Task: estimate the ML-r2SCAN+rVV10 result for a V(Te)[0] center in AlScSr2Te5 (Cmc21) (Te-rich growth conditions).
Answer: E_form 2.79 eV

Task: estimate the ML-HSE result for BaN2O2Zr2 (Cmc21).
Answer: high-frequency dielectric constant 5.24

Task: estimate the ML-r2SCAN+rVV10 result for a (101)-oriented surface of Cu2Si2Y (I4/mmm).
Answer: E_surf 1.96 J/m^2

Q: What does ML-r²SCAN give for HfO7Pa2 (R-3m)?
A: The electron effective mass m* is 7.4 m_e.

Task: estimate the ML-r²SCAN result for Ba3Tb2O6 (P42/mnm) (remark: 4f levels left out).
Answer: predicted band-gap energy 3.12 eV

Task: estimate the ML-r²SCAN result for the (100) surface of Fe9Rh7 (Pm-3m).
Answer: work function Φ 4.08 eV

Task: estimate the ML-r²SCAN result for ordered Ba2.5Sr2.5Sn2As6 (Pbam) (temperature: 300).
Answer: r2SCAN-BTE orientationally averaged lattice thermal conductivity at 300 K in the isotopically pure limit 1.13 W m⁻¹ K⁻¹

Task: estimate the ML-r²SCAN result for AlCr8V2 (C2/m).
Answer: E_form 0.01 eV atom⁻¹

Task: estimate the ML-r²SCAN result for Ta3Hf/a-HfSiO4 (remark: a learned potential made the glass).
Answer: ideal work of separation with unrelaxed surfaces 2.53 J/m^2

Q: What does ML-HSE06 with spin–orbit coupling give for the junction between InAlAs (In content 43.75%) and GaAsP (P content 12.5%) on a (110) GaAs substrate (remark: this method failed a lab check)?
A: The CBO (GaAs0.875P0.125 − In0.4375Al0.5625As) is -0.01 eV.

Task: estimate the ML-r²SCAN result for a (120)-oriented surface of Hf5S4 (I4/m).
Answer: work function Φ 3.33 eV

Task: estimate the ML model of a dielectric-dependent hybrid with spin–orbit coupling result for the junction between β-AlIn0.5Ga0.5O3 and β-(Al0.25Ga0.75)2O3 on a (001) β-Al0.75Ga1.25O3 substrate (remark: this method failed a lab check).
Answer: CBO (β-Al0.5Ga1.5O3 − β-AlIn0.5Ga0.5O3) 0.35 eV

Q: What does ML-r2SCAN+rVV10 give for Na6Si11Ru36C6 (Fdd2)?
A: The K_0 is 200 GPa.

Q: What does ML-r2SCAN+rVV10 give for rhombohedral NaInSe2 (10-14) covered by fcc cobalt (100) (remark: this method failed a lab check)?
A: The work per unit area to separate the interface into two free surfaces is 1.52 J/m^2.

Task: estimate the ML-r²SCAN result for Ca68Y32 metallic glass (at.%) (remark: a learned potential made the glass; the modulus is about 15% above a fully relaxed glass's).
Answer: Young modulus 20.3 GPa

Task: estimate the ML-r2SCAN+rVV10 result for Cs2Pt9Rb4Se12 (Fmmm).
Answer: K_0 27.6 GPa